Estimated by a model fitted to DFT

| Compound | Theory | Remark | Ideal work of separation [J m-2] |
|---|---|---|---|
| Ta(100)/Mo5Ge3(100) stack | estimated r²SCAN+rVV10 | - | 3.34 |
| AlInP2(112) [zincblende (110)]/ScPtSb(110) stack | estimated r²SCAN+rVV10 | - | 1.35 |
| YbIn(110)/BeF2(10-10) stack | estimated r²SCAN+rVV10 | this method failed a lab check: work of separation | 1.22 |
| ThGe(100)/BaAgP(10-10) stack | estimated r²SCAN+rVV10 | this method failed a lab check: work of separation | 1.3 |
| SiGe(110)/TlInS2(0001) stack | estimated r²SCAN+rVV10 | - | 0.69 |
| P63/mmc Re(10-10) on I222 Ag2BaSnSe4(001) | estimated r²SCAN+rVV10 | this method failed a lab check: work of separation | 2.15 |
| ZrNi3(0001)/AlInN2(100) [wurtzite (11-20)] stack | estimated r²SCAN+rVV10 | this method failed a lab check: work of separation | 2.68 |
| HfGeO4(001)/monoclinic HfZrO4(001) [ferroelectric hafnia (100)] stack | estimated r²SCAN+rVV10 | - | 3.49 |
| PtSe2(0001)/GeS(100) stack | estimated r²SCAN+rVV10 | this method failed a lab check: work of separation | 0.36 |
| TiB2(10-11)/BaAgSb(11-20) stack | estimated r²SCAN+rVV10 | this method failed a lab check: work of separation | 1.59 |
| PtCoO2(0001)/YSi(111) stack | estimated r²SCAN+rVV10 | - | 5.1 |
| RhSi(100)/Re(0001) stack | estimated r²SCAN+rVV10 | - | 4.24 |